Estimates, from a fitted model

For each compound: ML-estimated formation enthalpy [eV/atom]; ML-estimated polycrystalline bulk modulus [gigapascals]; ML-estimated Young's modulus [GPa]; ML-estimated coefficient of thermal expansion [10⁻⁶/K]
BaH2Se2 (space group P21/c) -1.02, 19.2, 22.9, 19.7
Al8Hg3O8 -2.27, 89, 117, 9.7
BiSeCl -0.67, 30.0, 32.3, 20.4
magnesium tellurite (space group R-3) -1.98, 51, 86, 13.8
Y1.67In0.33O3 -3.58, 149, 170, 9.0
HfK2Se3 -1.55, 21.8, 31.1, 23.9
Cr0.458Ti0.458Al2 -0.30, 116, 203, 12.9
Cu3RbSe4 (space group Pmn21) -0.43, 38.3, 38.0, 22.8
Ca2H3Cl -1.16, 44.3, 77, 19.3
AlBSi (space group Cmcm) -0.04, 121, 185, 8.4